According to ML-r²SCAN+rVV10, Ia-3 Y2O3(110) on P2/c YNbO4(010) (remark: this method failed a lab check) has a work of separation of 1.39 J/m². According to ML-r²SCAN+rVV10, P-6m2 MoP(10-10) on Pna21 MgSiN2(010) (remark: this method failed a lab check) has a work of separation of 1.57 J/m². According to ML-r²SCAN+rVV10, MgSiN2(120) on CaMoO4(001), coincidence cell 2 (remark: this method failed a lab check) has a work of separation of 1.93 J/m². At the ML-r²SCAN+rVV10 level, Pm-3m ThRh3(100) on P63/mmc MoSe2(0001) (remark: this method failed a lab check) shows a work of separation of 1.64 J/m². At the ML-r²SCAN+rVV10 level, ZrIr3(110) on InGaAs2(100) [zincblende (110)] (remark: this method failed a lab check) shows a work of separation of 3.37 J/m². At the ML-r²SCAN+rVV10 level, Pnma SrNbO3(010) on P-4m2 HgCdTe2(001) [zincblende (100)] (remark: this method failed a lab check) shows a work of separation of 1.02 J/m². According to ML-r²SCAN+rVV10, Co2MnSn(110) on skutterudite RhP3(110) (remark: this method failed a lab check) has a work of separation of 2.88 J/m². At the ML-r²SCAN+rVV10 level, WN(0001) on Rb2PtC2(11-20) (remark: this method failed a lab check) shows a work of separation of 1.89 J/m². According to ML-r²SCAN+rVV10, ZrSi2(010) on YbAl(100) [Pm-3m] (remark: this method failed a lab check) has a work of separation of 3.53 J/m². At the ML-r²SCAN+rVV10 level, P-3m1 CaMg2As2(10-11) on P213 ZrOS(110) (remark: this method failed a lab check) shows a work of separation of 0.87 J/m². According to ML-r²SCAN+rVV10, Fe3Al2Si4(001) on RuBr(100) [Pm-3m] (remark: this method failed a lab check) has a work of separation of 2.19 J/m². According to ML-r²SCAN+rVV10, Nb(100) on CaCl2(010) (remark: this method failed a lab check) has a work of separation of 0.72 J/m². According to ML-r²SCAN+rVV10, cubic GaN(110) on ErSb(100) (remark: this method failed a lab check) has a work of separation of 1.27 J/m². According to ML-r²SCAN+rVV10, LaZn5(0001) on PbTe(100) (remark: this method failed a lab check) has a work of separation of 1.12 J/m². At the ML-r²SCAN+rVV10 level, I4/mmm Na4OI2(001) on P42/mnm SnO2(100), fit 2 (remark: this method failed a lab check) shows a work of separation of 0.36 J/m². According to ML-r²SCAN+rVV10, P-3m1 PtSe2(0001) on R-3m NiBr2(0001) (remark: this method failed a lab check) has a work of separation of 0.26 J/m².